Mg3Be3Ga6N10 (space group P-6)
functional: ML-r²SCAN
effective hole mass: 1.76 m0

Cu$_3$(AsO$_4$)$_2$ (space group P2$_1$/c)
functional: ML-r²SCAN
effective hole mass: 6.7 m0

Na$_6$CoSbS$_6$ (space group P$\bar{3}$m1)
functional: ML-r²SCAN
effective hole mass: 3.8 m0

Ba$_{24}$RhAu$_7$O$_{34}$ (space group Ibam)
functional: ML-r²SCAN
effective hole mass: 8.3 m0

BaSn$_2$S$_3$ (space group Cmc2$_1$)
functional: ML-r²SCAN+rVV10
effective hole mass: 0.60 m0

CaBiGaB$_2$O$_7$ (space group Cmm2)
functional: ML-r²SCAN
effective hole mass: 2.68 m0

Rb$_3$BAs$_2$ (space group C2/c)
functional: ML-r²SCAN+rVV10
effective hole mass: 2.01 m0

KSrCuBr4 (space group P-1)
functional: ML-r²SCAN+rVV10
effective hole mass: 6.7 m0

Na$_2$Cr$_2$FeS$_6$ (space group C2/m)
functional: ML-r²SCAN
effective hole mass: 2.06 m0

Ge$_4$BeS$_5$ (space group P6$_3$mc)
functional: ML-r²SCAN, averaged at 300 K, over all directions
⟨m$_h$*⟩: 0.72 m0

Be$_2$InPN$_4$ (space group I$\bar{4}$2m)
functional: ML-r²SCAN+rVV10
effective hole mass: 0.95 m0

Sb$_2$Te$_3$ (space group C2/m)
functional: ML-r²SCAN
effective hole mass: 0.245 m0

KAgHfSeS$_2$ (space group P2$_1$/m)
functional: ML-r²SCAN
effective hole mass: 0.73 m0

ZnMgSi$_2$P$_4$ (space group I$\bar{4}$)
functional: ML-HSE06 with spin-orbit coupling where it matters, averaged at 300 K, over all directions
average hole effective mass (HSE06): 0.57 m0

C$_{11}$H$_{15}$ReNb$_4$O$_2$ (space group P$\bar{1}$)
functional: ML-r²SCAN+rVV10
effective hole mass: 11.0 m0

Rb$_2$Ba$_2$Nb$_2$As$_4$S$_{11}$ (space group Pnma)
functional: ML-r²SCAN+rVV10
effective hole mass: 4.3 m0

ZnRe$_2$O$_8$ (space group C2/m)
functional: ML-r²SCAN
effective hole mass: 3.5 m0

SrYScTe$_4$ (space group Pnma)
functional: ML-r²SCAN
effective hole mass: 0.45 m0

Zr3Fe4SnO14 (space group P-43m)
functional: ML-r²SCAN
effective hole mass: 3.18 m0

SrHfWO6 (space group P-31c)
functional: ML-r²SCAN
effective hole mass: 3.4 m0

CdZn3Te4 (space group R3m)
functional: ML-r²SCAN+rVV10
effective hole mass: 0.57 m0

FrRbSnO$_3$ (space group C2/c)
functional: ML-r²SCAN
effective hole mass: 4.4 m0

Ca$_3$AgHf$_2$O$_8$ (space group C2/m)
functional: ML-r²SCAN
effective hole mass: 3.01 m0

RbYSiS$_4$ (space group P2$_1$)
functional: ML-HSE06 with spin-orbit coupling where it matters, averaged at 300 K, over all directions
average hole effective mass (HSE06): 1.33 m0